Provenance: each value below was estimated by a machine-learned model emulating the named method, and none was calculated or measured. Some random noise has been added.

In this work, the pair binding energy (energy of the isolated neutral defects minus that of the neutral pair) for substitutional H adjacent to the Cl interstitial in germanium at the ML-estimated HSE06 level is 2.01 eV.
The ML-estimated HSE06 number for the defect binding energy (pair and separate parts all uncharged, positive means bound) of a single Cu interstitial and an interstitial Hf atom in adjacent positions in the germanium lattice is about 1.04 eV.
At the ML-estimated HSE06 level, the pair binding strength (energy by which the neutral pair lies below its separate neutral constituents) for one O atom in an interstitial position as a nearest neighbour of substitutional Pd on the Ge site in SiGe is 0.42 eV.
The entry for a single Co interstitial bound to the BV complex in silicon records the ML-estimated HSE06 incremental binding energy (separate cluster and interstitial minus the combined complex, all neutral) as 4.33 eV.
Applied to one Au atom in place of a host Si atom as a nearest neighbour of La substituting for Si in SiGe (F-43m), ML-estimated HSE06 gives the pair dissociation energy (energy needed to split the neutral pair into isolated neutral defects) as 1.0 eV.
Estimated neutral complex binding energy for the 1NN complex of a single Ag atom replacing Ge with Fe at a site normally held by Ge in germanium (ML-estimated HSE06): 0.1 eV.
We consider Ge (Fd-3m) containing the Cl interstitial attached to the vacancy-centred SeV cluster, for which the ML-estimated HSE06 trap binding energy (last interstitial only, all species neutral, positive if trapped) is 2.8 eV.
ML-estimated HSE06 puts the capture energy (drop in energy on adding one neutral interstitial to the neutral cluster) for the complex formed when a single Al interstitial joins the vacancy-dopant cluster C2V in Ge at 6.30 eV.
ML-estimated HSE06 puts the defect-pair binding energy for a single H atom replacing Si and the Pd-on-Si substitution in adjacent positions in the SiGe (F-43m) lattice (remark: all defects neutral) at about 1.2 eV.
With the ML-estimated HSE06 functional, the complex binding energy (sum of the two neutral formation energies minus that of the neutral pair) for the nearest-neighbour configuration of one Pd atom in an interstitial position and the Cu interstitial in Ge works out to 0.60 eV.
Q: What is the ML-estimated HSE06 pair binding energy (neutral charge states, negative if unbound) for interstitial Mo immediately neighbouring the Mn interstitial in germanium? A: 1.8 eV.
The ML-estimated HSE06 data give the total binding energy (neutral cluster relative to all its separate neutral parts, positive if bound) for the dopant-decorated vacancy BZn3V in silicon as 5.7 eV.
According to ML-estimated HSE06, the interstitial trapping energy (energy before capture minus energy after, neutral charge states throughout) for the complex formed when an extra O atom between lattice sites joins a vacant site bordered by two Al in substitutional positions in germanium equals 3.5 eV.
ML-estimated HSE06 puts the incremental interstitial binding energy for the Pt_i defect trapped by a vacancy with two B on neighbouring lattice sites in silicon (remark: all defects neutral) at 4.58 eV.
Our ML-estimated HSE06 estimate of the defect-pair binding energy for a defect pair in SiGe with substitutional Ta on the Ge site next to Ta on the Si sublattice (remark: all defects neutral) is 2.2 eV.
The table lists the ML-estimated HSE06 attachment energy (one extra neutral interstitial joining a neutral cluster, positive if bound) for silicon containing Zn at an interstitial site attached to a monovacancy with two P substituted in its first shell as 4.6 eV.
For a system consisting of a vacancy decorated with one Ge on adjacent substitutional sites in silicon after capturing the Mn_i defect (remark: all defects neutral), the ML-estimated HSE06 incremental interstitial binding energy is about 3.59 eV.
The sequential binding energy (energy with which the preformed neutral cluster holds one further neutral interstitial) obtained with ML-estimated HSE06 for the Zn_i defect bound to a single Mg2V defect in Ge is about 2.53 eV.
